Machine-learning estimates, not calculations

We ran estimated HSE06 on a complex of the Mn interstitial and a Ge atom occupying a Ga lattice site in gallium nitride and found that its pairing energy (positive = bound) for (Ge_Ga–Mn_i)•• from Ge_Ga• + Mn_i• is -0.45 eV.
We ran surrogate HSE06 on a complex of a Si atom occupying an O lattice site and a Sc atom occupying a Hf lattice site in HZO (Pc, #7) (alloy in an ordered configuration) and found that its pairing energy (positive = bound) for Fermi level at the host's own trapped hole's level is 1.32 eV.
We ran surrogate HSE06 on a vacancy of As next to interstitial Na in cubic BAs (F-43m) and found that its pairing energy (positive = bound) for EF at the CBM is 1.69 eV.
We ran ML-estimated HSE06 on a complex of the Cr interstitial and an As atom occupying an In lattice site in bixbyite indium(III) oxide (Ia-3, #206) and found that its pairing energy (positive = bound) for (As_In–Cr_i)••• from As_In•• + Cr_i• is 0.09 eV.
We ran ML-predicted HSE06 on a complex of the N interstitial and the H interstitial in carbon (Fd-3m, #227) and found that its pairing energy (positive = bound) for (H_i–N_i)• from H_i• + N_i× is 2.8 eV.
We ran surrogate HSE06 on interstitial Cu next to interstitial F in 4H-SiC (P63mc) and found that its pairing energy (positive = bound) for (Cu_i–F_i)× from Cu_i• + F_i′ is 0.92 eV.
When a complex of a Sn atom occupying a Cd lattice site and a Na atom occupying a Cd lattice site in cadmium telluride is calculated with ML-predicted HSE06, the pairing energy (positive = bound) for (Na_Cd–Sn_Cd)′ from Na_Cd′ + Sn_Cd× is 0.12 eV.
When interstitial F next to interstitial H in zinc-blende GaSb (F-43m) is calculated with ML-estimated HSE06, the pairing energy (positive = bound) for neutral pair from neutral constituents is 1.44 eV.
When a complex of a P atom occupying a Hf lattice site and a Mn atom occupying a Hf lattice site in monoclinic hafnia (P2_1/c, #14) is calculated with ML-HSE06, the pairing energy (positive = bound) for (Mn_Hf–P_Hf)••• from Mn_Hf•• + P_Hf• is 0.33 eV.
We ran ML-predicted HSE06 on Sb on Ge's site next to interstitial H in zinc-blende SiGe (F-43m) (an ordered alloy) and found that its pairing energy (positive = bound) for (Sb_Ge–H_i)•• from Sb_Ge• + H_i• is -0.34 eV.
When a complex of a Li atom occupying a Si lattice site and a Cd atom occupying a Si lattice site in β-silicon nitride is calculated with ML-predicted HSE06, the pairing energy (positive = bound) for (Cd_Si–Li_Si)′′′′′ from Cd_Si′′ + Li_Si′′′ is -2.4 eV.
We ran ML-predicted HSE06 on a complex of a Sn atom occupying a Ga lattice site and an I atom occupying an O lattice site in beta-gallium(III) oxide and found that its pairing energy (positive = bound) for (I_O–Sn_Ga)•• from I_O• + Sn_Ga• is -0.77 eV.